Wherever a method is named below, the value is a machine-learned estimate of what it would give, not a calculation or measurement. Some random noise has been added.

ML-predicted r2SCAN+rVV10 predicts the work of separation after relaxation for the Ca(001)-on-WC-ended ζ-Fe2N-type W2C(110) interface carrying a sheet density of 1.3e15 Al atoms per cm² (remark: this method has passed no lab check, and failed one on pairs that react) to be 2.3 J/m².
As for the Sb(0001)/Hf-ended aluminium diboride-type HfB2(0001) boundary decorated with 1.4e15 atoms/cm² of N (remark: this method has passed no lab check, and failed one on pairs that react), the film-substrate work of separation (including relaxation, with the impurity remaining on the surface where it is more stable) with ML-predicted r2SCAN+rVV10 comes out at about 0.41 J/m2.
Question: For a pair of adjacent defects in Ge (Fd-3m) comprising an interstitial Nb atom and an extra Nb atom between lattice sites (remark: all defects neutral), what is the pairwise binding energy in ML-predicted HSE06? Answer: 1.7 eV.
Using ML-predicted HSE06, we find that the defect-pair binding energy (all species neutral, positive for attraction) for one Mg atom in place of a host Y atom in the first coordination shell of one Ru atom in an interstitial position in Y2O3 is 4.9 eV.
For a system consisting of an interface between YGa6 and Si(001) containing a single Cr interstitial (remark: an idealized interface), the ML-predicted r2SCAN segregation energy per atom (most stable interface position minus a position inside the semiconductor) is -1.1 eV.
[ML-predicted r2SCAN+rVV10] The work of separation for the Ni(111)/N-ended Ta2N(-12-11) (ε-Fe2N structure) interface after the addition of a sheet density of 1.3e15 S atoms per cm² (remark: this method has passed no lab check, and failed one on pairs that react) is 2.6 J/m².
In the ML-predicted r2SCAN description of Ag(001) deposited over a sheet density of 9.8e14 B atoms per cm² on cubic perovskite-type SrMoO3(110) (remark: not checked against measurements), the work of separation is about 1.5 J/m2.
Based on ML-predicted HSE06, the pair stabilization energy (energy saved by combining two neutral defects into a neutral complex) for the nearest-neighbour configuration of one Pd atom in an interstitial position and F substituting for O in CeO2 (Fm-3m) is estimated at about 0.2 eV.
Note that the ML-predicted HSE06 neutral binding energy (referenced to the two isolated neutral defects, positive if pairing is favoured) for the 1NN complex of Nb substituting for Si with an interstitial Ru atom in SiGe, ordered as zinc blende (the real alloy is random) is 1.5 eV.
[ML-predicted HSE06] The binding energy (energy released when two neutral defects form a neutral pair) for the first-neighbour pair formed by one As atom in place of a host Ge atom and a single Ca atom replacing Ge in SiGe is about 1.2 eV.
Question: For an interstitial Pd atom held at a vacancy whose nearest neighbours include three Sn in Si (remark: all defects neutral), what is the interstitial-to-cluster binding energy in ML-predicted HSE06? Answer: 2.0 eV.
For a defect pair in quartz-type GeO2 with Fe on the Ge sublattice next to Si on the Ge sublattice, the ML-predicted HSE06 pairing energy (isolated neutral defects minus neutral pair, positive if bound) is 1.11 eV.
The ML-predicted r2SCAN prediction for the relaxed film-substrate work of separation of the interface between NiAl(110) and Ta2C(01-11) (anti-CdI2 structure) containing F at 13.6 atoms per nm² (remark: not checked against measurements) is 0.48 J/m².
Using ML-predicted r2SCAN, we find that the segregation energy per atom (most stable interface position minus a position inside the semiconductor) for Pd at an interstitial site in the interfacial region of VRh (relaxed from COD 1523175)/Si(001) (remark: an idealized interface) is -1.6 eV.
